These calculated values have been blurred a little, so none is exact.

Within approximate r2SCAN, the E_f^vac for the indium–vacancy pair moving on the niobium sublattice in bcc niobium (Im-3m) comes to about 2.7 eV.
When Au migration by the vacancy mechanism in Nb (Im-3m, bcc, on Nb's site, paired with a vacancy of Nb) is treated with approximate r2SCAN, the E_f^vac is 2.46 eV.
We report the approximate r2SCAN E_f^vac for Re migration by the vacancy mechanism in Pt (Fm-3m, fcc, on Pt's site, paired with a vacancy of Pt) as 0.65 eV.
Property: E_f^vac; system: the nickel–vacancy pair moving on the molybdenum sublattice in bcc molybdenum (Im-3m); approximate r2SCAN value: 2.93 eV.
For the zinc–vacancy pair moving on the tantalum sublattice in bcc tantalum (Im-3m), approximate r2SCAN gives the E_f^vac as 2.68 eV.
Here the E_f^vac for the magnesium–vacancy pair moving on the tantalum sublattice in bcc tantalum (Im-3m) is given by approximate r2SCAN as about 3.12 eV.
The approximate r2SCAN functional places the E_f^vac for the gold–vacancy pair moving on the molybdenum sublattice in bcc molybdenum (Im-3m) at about 3.4 eV.
